ML-r²SCAN predicts that La3Ni8Si (I4mm) has a free-carrier plasma frequency of 2.28 eV.
ML-r²SCAN with HSE06 band edges gives a niobium monovacancy (V_Nb) in ordered K0.75Na0.25Nb3O8 (I-43m) (remark: further charges may be stable) a (-/0) thermodynamic transition level above the valence band edge of 1.54 eV.
ML-HSE predicts that C14H12CuN6MgO2 (C2/c) has an estimated band gap of 3.65 eV.
ML-r²SCAN predicts that the (010) surface of Na2Ge2O5 (P21/c) has a surface energy σ of 0.58 J/m^2.
ML-r²SCAN gives Au4Co5AlSc2 (R-3m) an E_form of -0.28 eV per atom.
ML-r²SCAN predicts that CrH6C9O3 (P21/m) (remark: without LO-TO splitting) has a top zone-centre optical mode of 3214 cm-1.
ML-RPBE gives the (100) surface of Ag2CuGeS4 (Pmn21) a DFT (RPBE) adsorption energy for Cl* of 0.32 eV.
ML-HSE06+SOC predicts that the junction between GaSb and In0.6875Al0.125Ga0.1875As0.1875P0.8125, (001) orientation, at the in-plane lattice constant of InAs (remark: this method failed a lab check) has a conduction band offset Ec(In0.6875Al0.125Ga0.1875As0.1875P0.8125) − Ec(GaSb) of -0.41 eV.
ML-r²SCAN+rVV10 with HSE06 band edges gives Sn(100) on a BaWO4(001) substrate an n-type Schottky barrier height of 2.15 eV.
ML-r²SCAN predicts that K2AlFeS4 (R3) has a static εr of 8.6.
ML-r²SCAN gives Chevrel-phase Mo6LaSe8(11-20) a workfunction of 5.11 eV.
ML-HSE06+SOC gives the junction between GaP0.6875As0.3125 and In0.6875Al0.25Ga0.0625As, (001) orientation, at the in-plane lattice constant of AlAs0.6875P0.3125 (remark: this method failed a lab check) a conduction band offset Ec(In0.6875Al0.25Ga0.0625As) − Ec(GaAs0.3125P0.6875) of -0.45 eV.
ML-HSE predicts that MgAgGeSe4 (Imma) has an estimated band gap of 0.00 eV.
ML-r²SCAN on a learned potential's paths predicts that arsenic diffusion via vacancies in AgNa2AsO4 (Pmn2_1) (ion charge: 2, path: the easiest) has a migration barrier of 1.61 eV.
ML-HSE predicts that C12H10Cu3Br3N6 (P-1) has an estimated band gap of 2.17 eV.
ML-r²SCAN+rVV10 with HSE06 band edges gives cubic Fe(110) on a rhombohedral Sb2Te3(0001) substrate (remark: this method failed a lab check) an n-type Schottky barrier height of -0.22 eV.
ML-r²SCAN predicts that TiAl2La2SrO9(001) (P-1) has an ionization potential of 5.52 eV.
ML-r²SCAN predicts that Ga2HgSiAs4 (I-4) has an estimated band gap of 0.55 eV.
ML-r²SCAN predicts that NbYSeSO8 (R-3) has a high-frequency dielectric constant of 3.84.
ML-r²SCAN+U and HSE06 gives W4Nb4InCs3O24 (P1) a static εr of 27.3.
ML-r²SCAN with HSE06 band edges gives an yttrium substitutional on hafnium (Y_Hf) in W8Ru4MoHf2O36 (R-3m) (defect formation energy minimized over growth conditions) (remark: further charges may be stable) a defect formation energy at mid-gap of 0.75 eV.
ML-r²SCAN+rVV10 predicts that amorphous Ge16In29Se22Te33 (remark: a learned potential made the glass) has a mass density (ρ) of 5.57 g cm⁻³.
ML-HSEsol gives S3P4H3 (Cmc2_1) a high-frequency dielectric constant of 4.48.
ML-r²SCAN, quasi-harmonic to first order gives Al6Cu6Er (Immm) an αV/3 at 300 K (r2SCAN) of 13.1 ppm/K.